A fitted model's guesses for materials that may not exist

According to ML-DFT-r2SCAN, CuAsF6 (space group Fm-3m) has an interband ε2 (1 eV) of 3.99.
At the ML-r2SCAN+rVV10 with HSE06 band edges level, the trigonal GeO₂(10-10)/tetragonal ScVO₄(100) interface shows a conduction offset (film less substrate) of 0.78 eV.
At the ML-DFT-r2SCAN level, Ga₂SrP₂O₇ (space group R32) shows a mean phonon frequency of 427 cm-1.
At the ML-r2SCAN+rVV10 level, MgCd₂Zn₂Se₅ (magnesium cadmium zinc selenide) (space group I-4m2) shows a cohesive energy of 3.01 eV/atom.
At the ML-DFT-PBEsol level, Ru₆InSb (ruthenium indium antimonide) (space group Pm-3) shows a magnetic moment of 0.000 μB/atom.
According to ML-DFT-r2SCAN, YPd₉Al₂ intermetallic (space group P4/mmm) has a reflectance (450 nm) of 59.4 %.
At the ML-r2SCAN+rVV10 shifted to the HSE06 gap level, Ho₂Er₄Se₉ (holmium erbium selenide) (space group P2₁) shows an onset of direct absorption at 10 per μm of 3.02 eV.
According to ML-DFT-r2SCAN, RhIr₂Zn intermetallic (space group I4/mmm) has a size of the spin polarisation at Fermi level of 2.6 %.